Machine-learning estimates, not calculations

formula; symmetry; case; method; result
cubic boron nitride; -; Na–I complex (Na_B–I_N); ML-estimated hybrid DFT (HSE06); E_b (neutral pair from neutral constituents, positive means attraction) 10.04 eV
sinoite (disilicon dinitride oxide); -; K–Cd complex (K_i–Cd_Si); estimated hybrid DFT (HSE06); E_b (Cd_Si⁰ + K_i⁺¹ ⇌ (Cd_Si-K_i)⁺¹, positive means attraction) 0.73 eV
cubic scandia; -; Mn–Li complex (Mn_i–Li_i); estimated hybrid DFT (HSE06); E_b (neutral pair from neutral constituents, positive means attraction) 1.05 eV
wurtzite ZnO; P63mc; Be on Zn's site next to S on O's site; ML-estimated hybrid DFT (HSE06); E_b (Fermi level in the middle of the gap, positive means attraction) 0.25 eV
diamond cubic silicon; No. 227; Na–Te complex (Na_i–Te_Si); ML-predicted hybrid DFT (HSE06); E_b (Fermi level in the middle of the gap, positive means attraction) -0.2 eV
rhombohedral LAO; -; Si–N complex (Si_Al–N_O); ML-predicted hybrid DFT (HSE06); E_b (Fermi level at the valence band maximum, positive means attraction) -0.51 eV
4H-silicon carbide; -; Mn–Ti complex (Mn_i–Ti_Si); ML-estimated hybrid DFT (HSE06); E_b (Fermi level in the middle of the gap, positive means attraction) 0.79 eV
zinc blende Si0.5Ge0.5; No. 216; Mn–Au complex (Mn_Si–Au_Ge), ordered alloy; ML-estimated hybrid DFT (HSE06); E_b (Fermi level at the valence band maximum, positive means attraction) 0.92 eV
alpha-tin monoxide; No. 129; Y–S complex (Y_Sn–S_O); ML-estimated hybrid DFT (HSE06); E_b (S_O⁰ + Y_Sn⁺¹ ⇌ (S_O-Y_Sn)⁺¹, positive means attraction) -0.05 eV
alpha-aluminum oxide; -; Fe–Cu complex (Fe_i–Cu_i); ML-predicted hybrid DFT (HSE06); E_b (neutral pair from neutral constituents, positive means attraction) 0.97 eV
IGZO; No. 10; Cr–Ga complex (Cr_i–Ga_In), ordered alloy; estimated hybrid DFT (HSE06); E_b (neutral pair from neutral constituents, positive means attraction) 0.32 eV
wurtzite gallium nitride; -; O–Si complex (O_i–Si_Ga); ML-predicted hybrid DFT (HSE06); E_b (Si_Ga⁺¹ + O_i⁻² ⇌ (Si_Ga-O_i)⁻¹, positive means attraction) 0.96 eV
β-gallium(III) oxide; No. 12; Be–Ca complex (Be_i–Ca_Ga); estimated hybrid DFT (HSE06); E_b (Ca_Ga⁻¹ + Be_i⁺² ⇌ (Ca_Ga-Be_i)⁺¹, positive means attraction) 1.13 eV
CaF2; Fm-3m; Mo on Ca's site next to interstitial Cr; ML-estimated hybrid DFT (HSE06); E_b (Mo_Ca⁻¹ + Cr_i⁻¹ ⇌ (Mo_Ca-Cr_i)⁻², positive means attraction) 1.54 eV
zinc-blende InP; F-43m; Hf on In's site next to Mg on In's site; ML-hybrid DFT (HSE06); E_b (neutral pair from neutral constituents, positive means attraction) 1.64 eV
CuAu-I ordered InGaAs2; P-4m2; Ni on Ga's site next to Y on Ga's site, an ordered alloy; estimated hybrid DFT (HSE06); E_b (Ni_Ga⁻¹ + Y_Ga⁰ ⇌ (Ni_Ga-Y_Ga)⁻¹, positive means attraction) 0 eV
β-Si3N4; P63/m; Ti on Si's site next to Ti on Si's site; estimated hybrid DFT (HSE06); E_b (Ti_Si⁰ + Ti_Si⁰ ⇌ (Ti_Si-Ti_Si)⁰, positive means attraction) 0.09 eV
zinc blende gallium antimonide; -; N–As complex (N_Sb–As_Sb); ML-predicted hybrid DFT (HSE06); E_b (neutral pair from neutral constituents, positive means attraction) -0.06 eV
bixbyite indium(III) oxide; -; Cr–Mo complex (Cr_i–Mo_In); estimated hybrid DFT (HSE06); E_b (Mo_In⁺³ + Cr_i⁺² ⇌ (Mo_In-Cr_i)⁺⁵, positive means attraction) -1.93 eV
rutile germania; No. 136; W–Cu complex (W_Ge–Cu_Ge); ML-estimated hybrid DFT (HSE06); E_b (neutral pair from neutral constituents, positive means attraction) 5.76 eV
cubic boron arsenide; No. 216; Si–Li complex (Si_As–Li_B); estimated hybrid DFT (HSE06); E_b (Fermi level at the conduction band minimum, positive means attraction) -1.42 eV
cassiterite (tin dioxide); -; Li–In complex (Li_Sn–In_Sn); surrogate hybrid DFT (HSE06); E_b (In_Sn⁰ + Li_Sn⁺¹ ⇌ (In_Sn-Li_Sn)⁺¹, positive means attraction) 1.27 eV
monoclinic HfO2; P21/c; Al on Hf's site next to a vacancy of Hf; ML-estimated hybrid DFT (HSE06); E_b (Al_Hf⁻¹ + V_Hf⁻² ⇌ (Al_Hf-V_Hf)⁻³, positive means attraction) 0.76 eV
HfZrO4; Pc; Mg on Hf's site next to interstitial O, an ordered alloy; ML-predicted hybrid DFT (HSE06); E_b (Mg_Hf⁻¹ + O_i⁺² ⇌ (Mg_Hf-O_i)⁺¹, positive means attraction) 1.67 eV
zinc-blende CdTe; F-43m; Fe on Cd's site next to La on Cd's site; ML-predicted hybrid DFT (HSE06); E_b (neutral pair from neutral constituents, positive means attraction) 0.17 eV
low quartz (silica); -; Sn–Sn complex (Sn_Si–Sn_Si); surrogate hybrid DFT (HSE06); E_b (Sn_Si⁻¹ + Sn_Si⁻¹ ⇌ (Sn_Si-Sn_Si)⁻², positive means attraction) -0.32 eV
A-type lanthana; -; Fe–Te complex (Fe_i–Te_O); ML-predicted hybrid DFT (HSE06); E_b (Te_O⁺⁴ + Fe_i⁺⁴ ⇌ (Te_O-Fe_i)⁺⁸, positive means attraction) -1.67 eV
cubic yttria; -; Fe–As complex (Fe_Y–As_O); ML-estimated hybrid DFT (HSE06); E_b (As_O⁻¹ + Fe_Y⁰ ⇌ (As_O-Fe_Y)⁻¹, positive means attraction) 1.36 eV
MgO; Fm-3m; As on O's site next to N on O's site; ML-hybrid DFT (HSE06); E_b (As_O⁻¹ + N_O⁻¹ ⇌ (As_O-N_O)⁻², positive means attraction) -0.29 eV
hafnon (hafnium silicate); -; Sc–In complex (Sc_Hf–In_Hf); ML-hybrid DFT (HSE06); E_b (In_Hf⁰ + Sc_Hf⁰ ⇌ (In_Hf-Sc_Hf)⁰, positive means attraction) 0.37 eV
monoclinic ZrO2; P21/c; La on Zr's site next to interstitial C; estimated hybrid DFT (HSE06); E_b (neutral pair from neutral constituents, positive means attraction) 2.98 eV
cubic gallium phosphide; -; Ni–Na complex (Ni_i–Na_Ga); estimated hybrid DFT (HSE06); E_b (Fermi level in the middle of the gap, positive means attraction) 0.66 eV